Sc3Mn8Zn (space group P3m1) by ML-DFT-r2SCAN -> plasma frequency 1.32 eV
Ta2PtSe5 (space group Cmcm, orthorhombic) by ML-r2SCAN+rVV10 -> plasma frequency 0.84 eV
La4V6Si2N9 (space group Pc) by ML-DFT-r2SCAN -> plasma frequency 1.39 eV
Ho9Th3Pt6Rh2 (space group Im-3m) by ML-DFT-r2SCAN -> plasma frequency 3.05 eV